{"formula": "C18H24N2O4Pd(010) slab", "sg": "P-1, no. 2", "case": "from the bulk band edges", "xc": "ML-r2SCAN+rVV10", "ionization potential (IP) [eV]": 5.0}
{"formula": "YVO3", "sg": "Pnma", "case": "(100) surface, from the bulk band edges", "xc": "ML-HSE06", "ionization potential (IP) [eV]": 5.0}
{"formula": "Y2NF3(102) slab", "sg": "P2/c, no. 13", "case": "from the bulk band edges", "xc": "ML-r²SCAN", "ionization potential (IP) [eV]": 4.8}
{"formula": "BaLa2CuO5", "sg": "I4/mcm", "case": "(001) surface, from the bulk band edges", "xc": "ML-r²SCAN", "ionization potential (IP) [eV]": 3.1}
{"formula": "LiLaH4·H2O(100) slab", "sg": "P21/c, no. 14", "case": "from the bulk band edges", "xc": "ML-HSE06", "ionization potential (IP) [eV]": 6.3}
{"formula": "Mn3Al6O11(0001) slab", "sg": "P-3m1, no. 164", "case": "from the bulk band edges", "xc": "ML-HSE06", "ionization potential (IP) [eV]": 4.6}
{"formula": "ZnCd2F6", "sg": "P42/mnm", "case": "(101) surface, from the bulk band edges", "xc": "ML-r²SCAN", "ionization potential (IP) [eV]": 8.5}
{"formula": "silver antimony selenide (AgSbSe2)", "sg": "R-3m, no. 166", "case": "(0001) surface, from the bulk band edges", "xc": "ML-r²SCAN", "ionization potential (IP) [eV]": 4.2}
{"formula": "Sr4Sn3Bi8PdS20", "sg": "Cm", "case": "(001) surface, from the bulk band edges", "xc": "ML-r²SCAN", "ionization potential (IP) [eV]": 5.2}
{"formula": "potassium tin iodide (KSnI3)", "sg": "P4/mbm, no. 127", "case": "(110) surface, from the bulk band edges", "xc": "ML-r2SCAN+rVV10", "ionization potential (IP) [eV]": 4.5}
{"formula": "Gd3Al4Si4O18", "sg": "P42nm", "case": "(100) surface, from the bulk band edges", "xc": "ML-r²SCAN", "ionization potential (IP) [eV]": 3.9}
{"formula": "aluminum perrhenate (AlRe3O12)", "sg": "R3, no. 146", "case": "(3-1-21) surface, from the bulk band edges", "xc": "ML-r²SCAN", "ionization potential (IP) [eV]": 9.3}